Surrogate-model predictions

According to surrogate HSE06, tin substituting for gallium adjacent to beryllium at an interstitial site in alpha-gallium nitride has a binding energy of the complex (positive = bound) for neutral pair from neutral constituents of 0.06 eV. According to ML-estimated HSE06, iron substituting for gallium adjacent to nitrogen substituting for arsenic in ZB gallium arsenide has a binding energy of the complex (positive = bound) for neutral pair from neutral constituents of 0.24 eV. At the ML-predicted HSE06 level, copper at an interstitial site adjacent to vanadium at an interstitial site in diamond cubic silicon shows a binding energy of the complex (positive = bound) for Fermi energy at the conduction band edge of 0.93 eV. According to ML-estimated HSE06, hafnium substituting for zinc adjacent to tantalum substituting for zinc in monoclinic IGZO (P2/m, No. 10) (ordered arrangement of the alloy atoms) has a binding energy of the complex (positive = bound) for (Hf_Zn–Ta_Zn)³⁺ formed from Hf_Zn²⁺ + Ta_Zn⁺ of -0.36 eV. At the ML-predicted HSE06 level, lutetium substituting for silicon adjacent to lutetium substituting for silicon in alpha-quartz silica shows a binding energy of the complex (positive = bound) for (Lu_Si–Lu_Si)⁰ formed from Lu_Si⁰ + Lu_Si⁰ of 1.07 eV. According to surrogate HSE06, Se on O's site next to interstitial N in HfO2 (Pca21) has a binding energy of the complex (positive = bound) for neutral pair from neutral constituents of 0.21 eV. At the ML-predicted HSE06 level, germanium substituting for indium adjacent to chromium at an interstitial site in c-indium(III) oxide shows a binding energy of the complex (positive = bound) for neutral pair from neutral constituents of 0.43 eV. According to estimated HSE06, hafnium substituting for aluminum adjacent to nitrogen at an interstitial site in sapphire (aluminum oxide) has a binding energy of the complex (positive = bound) for neutral pair from neutral constituents of 4.59 eV. According to surrogate HSE06, aluminum substituting for silicon adjacent to nickel at an interstitial site in 4H-silicon carbide (P6₃mc, No. 186) has a binding energy of the complex (positive = bound) for neutral pair from neutral constituents of 1.8 eV. At the ML-estimated HSE06 level, fluorine substituting for phosphorus adjacent to fluorine at an interstitial site in cubic indium phosphide (F4̄3m, No. 216) shows a binding energy of the complex (positive = bound) for neutral pair from neutral constituents of 2.42 eV. At the ML-HSE06 level, oxygen substituting for sulfur adjacent to manganese at an interstitial site in molybdenite (molybdenum disulphide) (P6₃/mmc, No. 194) shows a binding energy of the complex (positive = bound) for (O_S–Mnᵢ)²⁺ formed from O_S⁰ + Mnᵢ²⁺ of 0.1 eV. According to surrogate HSE06, beryllium substituting for zirconium adjacent to fluorine substituting for oxygen in monoclinic zirconium dioxide has a binding energy of the complex (positive = bound) for neutral pair from neutral constituents of 4.31 eV. According to ML-HSE06, sulfur substituting for oxygen adjacent to zirconium substituting for strontium in tetragonal STO (I4/mcm, No. 140) has a binding energy of the complex (positive = bound) for (S_O–Zr_Sr)⁸⁺ formed from S_O⁶⁺ + Zr_Sr²⁺ of 0.08 eV. According to estimated HSE06, hydrogen at an interstitial site adjacent to nitrogen at an interstitial site in monoclinic gallium(III) oxide has a binding energy of the complex (positive = bound) for (Hᵢ–Nᵢ)²⁺ formed from Hᵢ⁺ + Nᵢ⁺ of 0 eV. According to surrogate HSE06, aluminum substituting for germanium adjacent to manganese at an interstitial site in alpha-quartz germania (P3₁21, No. 152) has a binding energy of the complex (positive = bound) for (Al_Ge–Mnᵢ)⁺ formed from Al_Ge⁻ + Mnᵢ²⁺ of 2.27 eV. At the ML-HSE06 level, bromine substituting for oxygen adjacent to chlorine substituting for oxygen in rutile (titanium dioxide) shows a binding energy of the complex (positive = bound) for neutral pair from neutral constituents of 0.02 eV.